At the ML-r2SCAN level, the point defect V_S^{×} in Ca4SnS5 (space group I4) (S-rich chemical potentials) shows a defect formation energy of 4.2 eV. At the ML-PBEsol level, the point defect V_N^{×} in CaHf8Ti12Nb6N27 (space group Fm-3m) (N-rich chemical potentials) shows a defect formation energy of 0.5 eV.